1. P-3m1 Co2AlSi2(01-11) on P63/mmc MoTe2(0001): ML-r2SCAN+rVV10 with HSE06 band edges (remark: this method failed a lab check) electron barrier 0.40 eV
2. Fm-3m Co(110) on F-43m ZnS(110): ML-r2SCAN+rVV10 with HSE06 band edges (remark: this method failed a lab check) electron barrier 1.27 eV
3. amorphous Ce0.9Al0.1O1.95/indium phosphide: ML-r2SCAN with hybrid band edges (remark: a learned potential made the glass; this method failed a lab check) electron barrier 1.35 eV
4. CaGa2As2 (#166), sulfur dopant on an arsenic site (S_As): ML-r2SCAN with HSE06 band edges (remark: further charges may be stable) transition level above valence band (+1/0) 0.36 eV
5. Ca2ZrMnGa3Ir5Pt2 (#115): ML-r2SCAN bulk modulus 163 GPa
6. Rb2TbGaSi4O12 (C2/c), (10-1) surface: ML-r2SCAN (remark: 4f levels left out) ionization potential 6.07 eV
7. B3O2 (#166), (21-31) face: ML-RPBE adsorption energy of H by RPBE -0.62 eV
8. Zn3Ga2Ge3 (#62), (1 1 4) face: ML-r2SCAN surface energy 0.65 J/m2
9. VIr3 on 3C-SiC(110): ML-r2SCAN with HSE06 band edges (remark: this method failed a lab check) electron barrier 0.76 eV
10. SBi2O6 (P-31m), (0001) surface: ML-r2SCAN surface energy 0.27 J/m2
11. GeSbSeS glass (atomic ratio Ge:Sb:Se:S = 43:18:20:19): ML-r2SCAN+rVV10 (remark: a learned potential made the glass) density 4.72 g/cm³
12. Zn2Fe3In6 (#189): ML-r2SCAN formation energy 0.14 eV/atom
13. MgV8GaRu4W2 (#59): ML-r2SCAN shear modulus 96 GPa
14. R-3m CuGaO2(01-12) on I-4 ZnIn2Se4(100): ML-r2SCAN+rVV10 with HSE06 band edges valence offset (film less substrate) 0.80 eV
15. SrMg2Si2O7 (#15): ML-r2SCAN formation energy -3.13 eV/atom
16. Cr12Al3C8 (#193), neutral vacant aluminum site (Va_Al), Al-rich: ML-r2SCAN formation energy 2.23 eV